# Predictions of a model fitted to DFT for real and hypothetical materials (not calculations)

Within ML-r2SCAN + SOC, TlGeTe3 (P2_1/c) is found to have a SOC-induced valence-band spin splitting of 0.0 meV.
Within ML-r2SCAN, Ce4Hg3Ge8Bi (R3) is found to have a FM stabilisation energy against the most favourable competing order of -3 meV per magnetic atom.
Sn3TiO5 (P2_1) was studied in ML-HSE06, where its birefringence equals 0.10.
Within ML-r2SCAN, SrCoGa2 (Cmcm) is found to have a net magnetic moment μ of 0.00 μ_B/atom.
Within ML-r2SCAN, Ti9N11 (P4/mmm) is found to have a CIE 1976 lightness of 67.
Within ML-r2SCAN, Mn7Se2 (P4/mmm) is found to have a vibrational Helmholtz free energy at 50 K of 28 meV/atom.
Cr6PtBi2 (P-62m) was studied in ML-r2SCAN, where its elastic anisotropy index Aᵁ equals 0.3.
Eu12YMg3Al32 (Pmm2) was studied in ML-r2SCAN, where its bulk modulus B equals 57 GPa.